ML estimates for materials that may not exist (not simulated directly).

Calculations on the Caᵢ defect in CaMgGe in #62 (in the growth that favours it most) with ML-r2SCAN with HSE06 band edges (remark: further charges may be stable) yield a formation energy (E_F = E_g/2) of 4.0 eV.
With an ML model of the study of a defect (r2SCAN, against HSE06's band edges), we obtain for the Hᵢ defect in Mg₃Al₂N₄ in #15 (remark: further charges may be stable) a defect formation energy (DFE) with E_F at the center of the band gap, under defect-favoring growth conditions of 1.1 eV.
With ML-r2SCAN+rVV10 with HSE06 band edges, we obtain for the In_Hg defect in HgSe in #154 (in the growth that favours it most) (remark: further charges may be stable) a formation energy (E_F = E_g/2) of 0.1 eV.
Calculations on the Y_S defect in AgScP₂S₆ in #163 (in the growth that favours it most) with ML-r2SCAN+rVV10 with HSE06 band edges (remark: further charges may be stable) yield a formation energy (E_F = E_g/2) of 4.0 eV.
Calculations on Mg on Ca's site in Ca2(Se2O5)(SeO3) in P-1 (in the growth that favours it most) with ML-r2SCAN with HSE06 band edges (remark: further charges may be stable) yield a formation energy (E_F = E_g/2) of 0.5 eV.
Calculations on the La_Ba defect in Ba₂BiInSe₅ in #36 (in the growth that favours it most) with ML-r2SCAN+rVV10 with HSE06 band edges (remark: further charges may be stable) yield a formation energy (E_F = E_g/2) of -0.1 eV.
With ML-r2SCAN+rVV10 with HSE06 band edges, we obtain for the Na_Cd defect in NaCdCl₃ in #62 (in the growth that favours it most) (remark: further charges may be stable) a formation energy (E_F = E_g/2) of 0.3 eV.
Calculations on the Al_Si defect in Nd₃Si₆N₁₁ in #100 with an ML model of the study of a defect (r2SCAN, against HSE06's band edges, with one trapped carrier's self-interaction removed) (remark: further charges may be stable) yield a defect formation energy (DFE) with E_F at the center of the band gap, under defect-favoring growth conditions of 0.3 eV.
Calculations on the Hᵢ defect in In₇AlAs₈ in #216 with an ML model of the study of a defect (r2SCAN+rVV10, against HSE06's band edges) (remark: further charges may be stable) yield a defect formation energy (DFE) with E_F at the center of the band gap, under defect-favoring growth conditions of 1.6 eV.
With ML-r2SCAN with HSE06 band edges, we obtain for the Co_Sc defect in ScNbO₄ in #30 (in the growth that favours it most) (remark: further charges may be stable) a formation energy (E_F = E_g/2) of 0.6 eV.
Calculations on the N_S defect in CaScGaS₄ in #74 (in the growth that favours it most) with ML-r2SCAN+rVV10 with HSE06 band edges (remark: further charges may be stable) yield a formation energy (E_F = E_g/2) of 2.5 eV.
With ML-r2SCAN+rVV10 with HSE06 band edges, we obtain for the Tm_Ba defect in Ba₂YGaTe₅ in #36 (in the growth that favours it most) (remark: further charges may be stable) a formation energy (E_F = E_g/2) of 0.7 eV.
Calculations on the C_N defect in Mg₈ZnN₆ in #193 with an ML model of the study of a defect (r2SCAN, against HSE06's band edges) (remark: further charges may be stable) yield a defect formation energy (DFE) with E_F at the center of the band gap, under defect-favoring growth conditions of 3.8 eV.
With ML-r2SCAN+rVV10 with HSE06 band edges, we obtain for the As_Se defect in HgBe₃Se₄ in #121 (in the growth that favours it most) (remark: further charges may be stable) a formation energy (E_F = E_g/2) of 0.7 eV.
With ML-r2SCAN with HSE06 band edges, we obtain for the Nbᵢ defect in Au₂O₃ in #36 (in the growth that favours it most) (remark: further charges may be stable) a formation energy (E_F = E_g/2) of 5.5 eV.
With ML-r2SCAN+rVV10 with HSE06 band edges, we obtain for the Cuᵢ defect in Sc₂GeSe₄ in #227 (in the growth that favours it most) (remark: further charges may be stable) a formation energy (E_F = E_g/2) of 0.9 eV.
With ML-r2SCAN+rVV10 with HSE06 band edges, we obtain for the Sb_Te defect in ScSiTe₃ in #162 (in the growth that favours it most) (remark: further charges may be stable) a formation energy (E_F = E_g/2) of 1.5 eV.
Calculations on the Hᵢ defect in BiSc(BO₃)₂ in #148 (in the growth that favours it most) with ML-r2SCAN with HSE06 band edges (remark: further charges may be stable) yield a formation energy (E_F = E_g/2) of 1.3 eV.
With ML-r2SCAN with HSE06 band edges, we obtain for the Pt_Si defect in Ca₃SiO in #74 (in the growth that favours it most) (remark: further charges may be stable) a formation energy (E_F = E_g/2) of 1.2 eV.
Calculations on the Mo_Hf defect in LuCuHfS₄ in #91 (in the growth that favours it most) with ML-r2SCAN+rVV10 with HSE06 band edges (remark: further charges may be stable) yield a formation energy (E_F = E_g/2) of 0.9 eV.
With ML-r2SCAN with HSE06 band edges, we obtain for the Liᵢ defect in BiF₃ in #167 (in the growth that favours it most) (remark: further charges may be stable) a formation energy (E_F = E_g/2) of 0.0 eV.
With an ML model of the study of a defect (r2SCAN, against HSE06's band edges, with one trapped carrier's self-interaction removed), we obtain for the Hᵢ defect in LaY₃O₆ in #206 (remark: further charges may be stable) a defect formation energy (DFE) with E_F at the center of the band gap, under defect-favoring growth conditions of 0.8 eV.
With ML-r2SCAN+rVV10 with HSE06 band edges, we obtain for the La_Mg defect in MgSe in #225 (in the growth that favours it most) (remark: further charges may be stable) a formation energy (E_F = E_g/2) of 0.1 eV.
Calculations on the Hᵢ defect in Ba₂ZnN₂ in #139 (in the growth that favours it most) with ML-r2SCAN with HSE06 band edges (remark: further charges may be stable) yield a formation energy (E_F = E_g/2) of 0.2 eV.
With ML-r2SCAN+rVV10 with HSE06 band edges, we obtain for Al vacancy in Ba2MgAl2P4 in C2/m (in the growth that favours it most) (remark: further charges may be stable) a formation energy (E_F = E_g/2) of 1.4 eV.
Calculations on the Oᵢ defect in BaNdAlO₄ in #19 (in the growth that favours it most) with ML-r2SCAN with HSE06 band edges (remark: further charges may be stable) yield a formation energy (E_F = E_g/2) of 1.5 eV.
Calculations on Pd on W's site in Y6WO12 in R-3 (in the growth that favours it most) with ML-r2SCAN with HSE06 band edges (remark: further charges may be stable) yield a formation energy (E_F = E_g/2) of 1.5 eV.
Calculations on the Ca_Sr defect in Sr₂Ca₂Be₃(SO₄)F₁₂ in #81 (in the growth that favours it most) with ML-r2SCAN with HSE06 band edges (remark: further charges may be stable) yield a formation energy (E_F = E_g/2) of 0.2 eV.
Calculations on the Va_K defect in K₂ZnP in #166 (in the growth that favours it most) with ML-r2SCAN with HSE06 band edges (remark: further charges may be stable) yield a formation energy (E_F = E_g/2) of 1.0 eV.
With an ML model of the study of a defect (r2SCAN, against HSE06's band edges), we obtain for the Bᵢ defect in Zn₂SiO₄ in #61 (remark: further charges may be stable) a defect formation energy (DFE) with E_F at the center of the band gap, under defect-favoring growth conditions of 1.5 eV.
With ML-r2SCAN with HSE06 band edges, we obtain for interstitial Dy in YDy3O6 in P21/m (in the growth that favours it most) (remark: further charges may be stable) a formation energy (E_F = E_g/2) of -0.3 eV.
With ML-r2SCAN with HSE06 band edges, we obtain for the Zr_P defect in IrPSe in #14 (in the growth that favours it most) (remark: further charges may be stable) a formation energy (E_F = E_g/2) of 2.4 eV.